# Approximate values from a learned model for possibly hypothetical materials

ML-r²SCAN+rVV10 run on Ca2MgPdBi4 [I-4m2], neutral Ca vacancy, Ca-rich finished: defect formation energy = 3.08 eV